Formula & Symmetry & System & Method & Remark & Result \\
\hline
NbTaY$_{2}$Si$_{2}$ & P$\bar{4}$m2 & (102) facet & an ML model of the study of adsorption in HSE06 (starting from r²SCAN's structures) & - & HSE06-calculated hydrogen adsorption energy ΔE_H -1.36 eV \\
TiSe$_{2}$ (0001)/AlSb (110) interface & - & - & ML-r²SCAN+rVV10 & this method failed a lab check & work per unit area to separate the interface into two free surfaces 0.27 J/m^2 \\
a-Sn-In-Hf-O (cation ratio Sn:In:Hf = 54:38:8) & - & - & ML-r²SCAN+rVV10 & a learned potential made the glass & formation energy E$_{f}$ -1.93 eV/atom \\
K2ZrSnTe4 & P2/m & - & ML-r²SCAN+rVV10 & - & incompressibility 31.8 GPa \\
ZrN (100) contact to SnO monolayer & - & - & ML-r²SCAN+rVV10 with HSE06 band edges & this method failed a lab check & electron Schottky barrier 1.14 eV \\
Cd$_{2}$In$_{4}$SiSnP$_{8}$ & Pmn2$_{1}$ & (010) facet & ML-r²SCAN+rVV10 & - & surface energy 0.75 J/m^2 \\
BaV2O6 & C222 & - & ML-DFT (r2SCAN) & - & high-frequency relative permittivity 3.66 \\
a-Ti-Zr-Bi-O (cation ratio Ti:Zr:Bi = 62:24:14) & - & - & ML-r²SCAN+rVV10 & a learned potential made the glass & Young modulus 114 GPa \\
VGe2 on GaAs(001) & - & - & ML-r²SCAN with HSE06 band edges & this method failed a lab check & electron Schottky barrier 0.66 eV \\
V$_{2}$C (111) covered by Ni (111) & - & - & ML-r²SCAN+rVV10 & this method failed a lab check & reversible work per unit area to separate the interface into two free surfaces 4.03 J/m^2 \\
Sc$_{6}$LuYO$_{12}$ & R3 & - & ML-DFT (r2SCAN) & - & incompressibility 175 GPa \\
Sn$_{4}$Rh$_{2}$Sr & P1 & - & ML-DFT (r2SCAN) & - & elastic shear modulus 34.3 GPa \\